Estimates, from a fitted model

Columns: ML-estimated thermal conductivity [W/(cm K)]; ML-estimated highest zone-centre phonon frequency [cm⁻¹]; ML-estimated Young's modulus [gigapascals]; ML-estimated shear modulus [GPa]; ML-estimated bulk modulus [GPa]
Li2Hg7Te8Cl6: 0.00404 320 26 9.9 27
Cs3BAs2: 0.0086 910 15 5.8 14
P4/nmm TbOSbS2: 0.0205 490 80 32.3 68
Cu10CdGe9: 0.309 270 120 46.0 100
YTlSe2: 0.0119 180 60 23.7 42
SnCrSe3 (No. 148): 0.0172 290 50 20.1 40
SrZnBi2: 0.146 150 56 22.0 40
AlGeS3: 0.0287 490 56 22.3 41
Na3Bi2I6Cl3: 0.00321 220 19 7.3 16
V3S8: 0.0357 580 63 24.9 43
NaLu(TeO4)2: 0.0304 800 120 49.2 110
Cd0.08Mg0.92Se: 0.0235 290 80 33.1 60
Ga3GdS6: 0.0120 400 67 26.2 56
Na0.4Cu0.55Te2In0.94Ge0.06: 0.0101 220 31 12.0 30
ZnH8C2S2O4N2: 0.0112 3700 20 7.9 15
W2YKSe8: 0.0124 330 29 11.5 25
InAs0.97Os0.03: 0.119 220 69 28.2 60
Ge0.79Sn0.21: 0.080 280 90 40.0 69
Cd0.57Mn0.43Te: 0.0152 180 35 13.0 37
ZnDyLiS3: 0.0174 370 74 29.4 54
Fe3Ge2Te6 (No. 163): 0.0159 290 42 15.9 35
InLa3O6: 0.0336 580 130 47.8 130
Yb2Ho2Lu2Si6O21: 0.0434 1100 190 69 150
DyAs3S7: 0.0112 410 39 15.8 27
SnSrK2S4: 0.0127 350 34 13.5 24
Mn3Ge0.04Si1.96Te6: 0.0164 480 36 14.5 27
Rh3Bi4Zr3: 0.0312 230 130 47.2 120
Zn0.04TeCd0.96: 0.0336 160 39 14.5 41
MoSe1.1Te0.9 (No. 194): 0.164 340 79 32.4 45
Tl2NaI3: 0.00283 120 19 7.1 16
HgEu2: 0.061 88 33 13.2 22
Ag2SnCl6: 0.0061 310 19 7.3 19